# A fitted model's guesses for known or invented materials (not calculations)

ML-DFT (r2SCAN) gives tetragonal SrMg2V2S8 (I41/acd, no. 142) an electronic polarisability of 42.8 Å³ per formula unit. ML-DFT (r2SCAN) predicts that AcBOC (P21/c) has an electronic polarisability of 8.6 Å³ per formula unit.